Properties predicted by machine learning for possibly hypothetical materials.

ML-r2SCAN meta-GGA predicts that TaLaMo (I4mm) has an elastic constant (C13) of 53 GPa.

ML-r2SCAN meta-GGA predicts that trigonal Au₈In₂Al₃ (No. 164) has an elastic constant (C13) of 81 GPa.

ML-r2SCAN meta-GGA predicts that orthorhombic Sc₃Ni₄Sn₄ (No. 71) has an elastic constant (C13) of 76 GPa.

ML-r2SCAN+rVV10 gives monoclinic La₂YZrAs₄ (No. 10) an elastic constant (C13) of 61 GPa.

ML-r2SCAN+rVV10 predicts that Rb2V2As2S11 (P1) has an elastic constant (C13) of 10 GPa.

ML-r2SCAN meta-GGA predicts that cubic Mn₂IrGa (No. 216) has an elastic constant (C13) of 129 GPa.

ML-r2SCAN meta-GGA gives monoclinic Sr₉Sc₃Ga₈Cu₄ (No. 10) an elastic constant (C13) of 25 GPa.

ML-r2SCAN meta-GGA predicts that monoclinic Mn₃IrP₄ (No. 6) has an elastic constant (C13) of 62 GPa.

ML-r2SCAN meta-GGA gives tetragonal TaCuSi₄ (No. 123) an elastic constant (C13) of 101 GPa.

ML-r2SCAN meta-GGA gives TaFe5Mg2 (P-4m2) an elastic constant (C13) of 86 GPa.

ML-r2SCAN meta-GGA gives hexagonal Ba₂Cu₂SbP (No. 187) an elastic constant (C13) of 31 GPa.

ML-r2SCAN meta-GGA gives tetragonal Sr₂NiRh₄Sb₃ (No. 115) an elastic constant (C13) of 96 GPa.

ML-r2SCAN meta-GGA predicts that monoclinic Zr₃GaC₂ (No. 8) has an elastic constant (C13) of 77 GPa.

ML-r2SCAN meta-GGA predicts that rhombohedral In₄Pd₂Mo (No. 166) has an elastic constant (C13) of 74 GPa.

ML-r2SCAN meta-GGA predicts that orthorhombic Y₃MgRu₃Zn₂ (No. 38) has an elastic constant (C13) of 83 GPa.

ML-r2SCAN meta-GGA gives trigonal Al₅RuO₉ (No. 150) an elastic constant (C13) of 152 GPa.

ML-r2SCAN meta-GGA predicts that tetragonal Ti₅MoSb₂ (No. 115) has an elastic constant (C13) of 85 GPa.

ML-r2SCAN meta-GGA predicts that rhombohedral La₂Y₄Fe₃Co₃Ge₆C₃ (No. 160) has an elastic constant (C13) of 57 GPa.

ML-r2SCAN+rVV10 gives trigonal YSb₁₁ (No. 156) an elastic constant (C13) of 22 GPa.

ML-r2SCAN meta-GGA predicts that orthorhombic Y₁₅Ti₃Nb₃Ir₂Pd₁₃ (No. 35) has an elastic constant (C13) of 79 GPa.

ML-r2SCAN meta-GGA gives tetragonal ScPt₆Cu (No. 123) an elastic constant (C13) of 193 GPa.

ML-r2SCAN meta-GGA gives hexagonal CaMg₂Sc₂Au (No. 189) an elastic constant (C13) of 33 GPa.

ML-r2SCAN meta-GGA gives orthorhombic Ca₃Ni₂As₃ (No. 63) an elastic constant (C13) of 42 GPa.

ML-r2SCAN meta-GGA predicts that La5ScMg2 (I4/mmm) has an elastic constant (C13) of 22 GPa.

ML-r2SCAN meta-GGA gives tetragonal RhHfPd₄ (No. 123) an elastic constant (C13) of 160 GPa.

ML-r2SCAN+rVV10 predicts that triclinic N₁₂H₈O₃ (No. 2) has an elastic constant (C13) of 15 GPa.

ML-r2SCAN meta-GGA gives tetragonal FeAuZn₂ (No. 123) an elastic constant (C13) of 122 GPa.

ML-r2SCAN meta-GGA predicts that tetragonal V₄Sn₅In (No. 123) has an elastic constant (C13) of 41 GPa.

ML-r2SCAN+rVV10 gives monoclinic ZnH₈Pb₄C₅N₁₂ (No. 14) an elastic constant (C13) of 21 GPa.

ML-r2SCAN+rVV10 gives MgAu2O4F8 (P-1) an elastic constant (C13) of 16 GPa.

ML-r2SCAN meta-GGA predicts that tetragonal In₂Ni₃CuGa₄ (No. 115) has an elastic constant (C13) of 97 GPa.

ML-r2SCAN+U gives triclinic SrV₂O₄ (No. 1) an elastic constant (C13) of 89 GPa.